At the ML-DFT (r2SCAN) level, a neutral O vacancy (VO) in Ca3Hf3O12SrZr (P2_1/c) (oxygen-rich environment) shows a defect formation energy of 7.1 eV.
According to ML-DFT (r2SCAN), MnRhZr2 (101) (I4/m) has a surface energy γ of 1.8 J m⁻².
At the ML-hybrid DFT (HSE06) level, Nd on the Zn site (NdZn) in As2GeZn (I-42d) (remark: further charges may be stable; 4f levels left out) shows a transition level ε(1+/0) measured from the VBM of 1.0 eV.
According to ML-r2SCAN+rVV10, I-42d CuInSe2 (101) on P4_2/nmc ZrO2 (101) (remark: this method failed a lab check) has a work per unit area to separate the interface into two free surfaces of 0.6 J m⁻².